Machine-learning estimates, not calculations

| formula | space group | system | functional | remark | result |
|---|---|---|---|---|---|
| alpha-quartz SiO2 | P3221 | Be on Si's site next to interstitial K | ML-predicted HSE06 | - | pair binding energy (neutral defects, positive = bound) 7.33 eV |
| monoclinic HfO2 | - | (Cu_i + Cu_i) complex | estimated HSE06 | - | pair binding energy ((Cu_i-Cu_i)[0] from Cu_i[−1] + Cu_i[+1], positive = bound) 1.02 eV |
| wurtzite GaN | P63mc | Be on Ga's site next to Nb on Ga's site | ML-predicted HSE06 | - | pair binding energy ((Be_Ga-Nb_Ga)[0] from Be_Ga[−1] + Nb_Ga[+1], positive = bound) 0.66 eV |
| C | No. 227 | (Ti_C + F_i) complex | ML-HSE06 | shallow levels aren't counted | trap level Et − Ev (0/−1) 2.03 eV |
| diamond cubic Si | Fd-3m | Au on Si's site next to interstitial Co | ML-predicted HSE06 | shallow levels aren't counted | trap level Et − Ev (0/−1) 0.76 eV |
| 4H-SiC | No. 186 | F at an interstitial site next to vanadium at an interstitial site | ML-HSE06 | - | pair binding energy ((F_i-vanadium_i)[+2] from F_i[−1] + vanadium_i[+3], positive = bound) 2.1 eV |
| m-ZrO2 | - | (Vac_O + F_i) complex | estimated HSE06 | shallow levels aren't counted | trap level Et − Ev (+1/0) 4.18 eV |
| InGaZnO4 | P2/m | Cd on In's site next to Mg on In's site, an ordered alloy | ML-HSE06 | - | pair binding energy ((Cd_In-Mg_In)[−2] from Cd_In[−1] + Mg_In[−1], positive = bound) -0.35 eV |
| ZnSe | F-43m | Ta migration by the interstitial mechanism, zinc-blende, charge +5 | ML-r2SCAN | - | migration barrier 2.12 eV |
| Hf1 O4 Zr1 | No. 7 | (Mg_Zr + O_i) complex, ordered alloy structure | ML-HSE06 | shallow levels aren't counted | trap level Et − Ev (+1/0) 0.86 eV |
| zinc-blende InP | F-43m | O on P's site next to interstitial Co | ML-predicted HSE06 | - | pair binding energy (Fermi level at the conduction band minimum, positive = bound) 0.67 eV |
| anatase TiO2 | - | (C_O + H_i) complex | surrogate HSE06 | shallow levels aren't counted | trap depth Ec − Et (+7/+5) 1.33 eV |
| 2H-MoS2 | P63/mmc | In on Mo's site next to Se on S's site | ML-predicted HSE06 | - | pair binding energy ((In_Mo-Se_S)[−1] from In_Mo[−1] + Se_S[0], positive = bound) -0.03 eV |
| Al1 As1 | - | Co hopping between interstitial positions, +3 charge state | estimated r2SCAN | - | migration barrier 1.18 eV |
| α-Al2O3 | R-3c | N on O's site next to Sn on Al's site | ML-HSE06 | shallow levels aren't counted | trap level Et − Ev (+1/0) 1.99 eV |
| Mg1 O1 | - | (Ag_Mg + S_O) complex | estimated HSE06 | - | pair binding energy ((Ag_Mg-S_O)[+3] from Ag_Mg[+1] + S_O[+2], positive = bound) 0.92 eV |
| Cd1 Te1 | - | (C_Te + Y_Cd) complex | estimated HSE06 | shallow levels aren't counted | trap level Et − Ev (+1/−1) 0.22 eV |
| cubic Y2O3 | - | (Li_Y + Se_O) complex | surrogate HSE06 | shallow levels aren't counted | trap level Et − Ev (0/−1) 2.31 eV |
| β-Ga2O3 | No. 12 | (Vac_Ga + K_i) complex | ML-estimated HSE06 | shallow levels aren't counted | trap level Et − Ev (0/−1) 1.55 eV |
| 2H-WS2 | - | (Mg_W + Se_S) complex | ML-HSE06 | - | pair binding energy ((Mg_W-Se_S)[−2] from Mg_W[−2] + Se_S[0], positive = bound) 0.05 eV |
| wurtzite AlN | P63mc | Fe on Al's site next to Zn on Al's site | estimated HSE06 | shallow levels aren't counted | trap level Et − Ev (−1/−2) 3.99 eV |
| Te1 Zn1 | - | (Cl_Te + F_i) complex | ML-estimated HSE06 | shallow levels aren't counted | trap level Et − Ev (0/−2) 2.14 eV |
| Ca1 F2 | No. 225 | (Ga_Ca + Nb_Ca) complex | ML-estimated HSE06 | - | pair binding energy (Fermi level at the conduction band minimum, positive = bound) 0.42 eV |
| β-Si3N4 | - | (Al_Si + Ca_Si) complex | ML-estimated HSE06 | - | pair binding energy (neutral defects, positive = bound) 0.85 eV |